Estimates, from a fitted model

Columns: ML-estimated ionization energy IE [eV]; ML-estimated incompressibility [GPa]; ML-estimated Young's modulus [GPa]
Zn1.81Pb0.19N2 | 5.48 137 159
Dy0.4Yb1.6O3 | 5.38 148 180
Sn1.03Te0.96Ni0.04 | 4.52 37.8 58